Task: estimate the ML-r2SCAN result for Dy₃ZnYS₇ (P3m1).
Answer: bulk over shear modulus 2.3